WSn2La2CaO11 (Pnc2, No. 30)
functional: ML-DFT-HSE06
predicted band gap: 4.48 eV

Mo3Mn in contact with a-Al2O3, with 4.5 interfacial O atoms per nm²
functional: ML-DFT-r2SCAN
remark: a learned potential made the glass; this method failed a lab check
effective work function: 4.46 eV

InGaAs (75% In)/AlGaSb (6.25% Al) heterojunction on InAs(001)
functional: ML-HSE06 + SOC
remark: this method failed a lab check
hole barrier from the first layer into the second: -0.49 eV

CdAc2O4(101) surface (Pbca, No. 61), from the bulk band edges
functional: ML-DFT-r2SCAN
ionization potential: 4.41 eV

BiSr2As2 (P4/mbm, No. 127)
functional: ML-DFT-r2SCAN
resistivity at 300 K: 96 μΩ cm

CoNiAlSi2 (P3m1), (11-20) surface
functional: ML-DFT-r2SCAN
surface energy: 1.68 J/m2

Li2ZnS2 (Cmc21)
functional: ML-DFT-r2SCAN
remark: without LO-TO splitting
highest zone-center phonon: 417 cm-1

Cr3TiS6 (P6322, No. 182), chromium–titanium anti-site defect pair, charge: 0
functional: ML-DFT-r2SCAN
energy to exchange two nearby atoms: 0.32 eV

FeSi4P4 (P1, No. 1)
functional: ML-DFT-r2SCAN
static dielectric constant: 18.0

Ga3NbTm9NaO21 (Cmc21, No. 36)
functional: ML-DFT-HSE06
electronic permittivity: 3.65

4H-SiC channel with an a-B0.6Ta0.4O1.9 dielectric
functional: ML-r2SCAN with hybrid band edges
remark: a learned potential made the glass; this method failed a lab check
electron barrier: 0.92 eV

Cs2AuI (Fm-3m), interstitial Au, in the growth that favours it most
functional: ML-r2SCAN with HSE06 band edges
remark: further charges may be stable
formation energy with Fermi level in mid gap: 1.16 eV

a-Si0.7Zn0.21Zr0.09O1.79
functional: ML-DFT-r2SCAN
remark: a learned potential made the glass
static dielectric constant: 5.93

a-In0.76Te0.24O1.62
functional: ML-r2SCAN+rVV10
remark: a learned potential made the glass
Young's modulus: 87 GPa

Rh3TcO8 (C2)
functional: ML-DFT-r2SCAN
bulk modulus: 175 GPa

PdAg5La2Ca3Sr2 (P1, No. 1)
functional: ML-DFT-r2SCAN
plasma frequency: 2.40 eV